Machine-learning estimates, not calculations

{"compound": "wurtzite AlN", "space_group": "P63mc", "system": "single Mn atom replacing Al and substitutional Re on the Al site on neighbouring sites", "method": "ML-HSE06", "remark": "shallow levels aren't counted", "thermodynamic +2/+1 level above the valence band [eV]": 1.45}
{"compound": "quartz (SiO2)", "space_group": "P3221", "system": "first-neighbour pair formed by the Ge_Si substitutional defect and Te on the O sublattice", "method": "estimated HSE06", "remark": "shallow levels aren't counted", "transition level for +3/+2 relative to the VBM [eV]": 0.23}
{"compound": "3C-SiC", "space_group": "F-43m", "system": "nearest-neighbor pair of an extra, interstitial iron atom and an As_Si substitution", "method": "surrogate HSE06", "remark": "shallow levels aren't counted", "transition level above valence band (+2/+1) [eV]": 1.4}
{"compound": "diamond (C)", "system": "substitutional Al on the C site and one Re atom in place of a host C atom side by side", "method": "estimated HSE06", "remark": "shallow levels aren't counted", "(0/-1) level measured from the valence band maximum [eV]": 5.1}
{"compound": "zinc-blende GaP", "space_group": "F-43m", "system": "single S atom replacing P with an extra Fe atom between lattice sites as its nearest neighbour", "method": "ML-HSE06", "remark": "shallow levels aren't counted", "position of the +2/+1 level above the VBM [eV]": 0.59}
{"compound": "diamond cubic Si", "space_group": "Fd-3m", "system": "Cl interstitial paired with a Cr atom at an interstitial site", "method": "ML-HSE06", "remark": "shallow levels aren't counted", "+2/+1 level, VBM-referenced [eV]": 0.28}
{"compound": "beta-Ga2O3", "system": "nearest-neighbor pair of silicon in place of one gallium atom and a C_Ga substitution", "method": "estimated HSE06", "remark": "shallow levels aren't counted", "ε(+2/0) − E_V [eV]": 4.07}
{"compound": "α-Al2O3", "system": "1NN complex of the Be-on-Al substitution with Ca substituting for Al", "method": "ML-estimated HSE06", "remark": "shallow levels aren't counted", "location of ε(+2/+1) above the valence band edge [eV]": 0.28}
{"compound": "bulk 2H-WS2", "system": "Mo_W-P_W complex", "method": "ML-predicted HSE06", "remark": "shallow levels aren't counted", "location of ε(0/-1) above the valence band edge [eV]": 0.21}
{"compound": "C-type Y2O3", "system": "nearest-neighbor pair of an extra, interstitial O atom and Lu replacing an Y atom", "method": "ML-estimated HSE06", "remark": "shallow levels aren't counted", "0/-2 level, VBM-referenced [eV]": 2.08}
{"compound": "monoclinic ZrO2", "space_group": "P21/c", "system": "1NN complex of La occupying one Zr site with one Sn atom in place of a host Zr atom", "method": "estimated HSE06", "remark": "shallow levels aren't counted", "+2/+1 level relative to the VBM [eV]": 0.2}
{"compound": "zinc-blende GaAs", "system": "vacancy on the Ga site beside a Lu atom occupying a Ga site", "method": "ML-HSE06", "remark": "shallow levels aren't counted", "position of the -2/-3 level above the VBM [eV]": 0.73}